{"compound": "ZrCs2Te3O12", "space_group": "R-3m", "system": "(10-10)-oriented surface", "method": "an ML model of the study of adsorption in HSE06+D4 (starting from r²SCAN+rVV10's structures)", "E_ads(O) from HSE06+D4 [eV]": 2.7}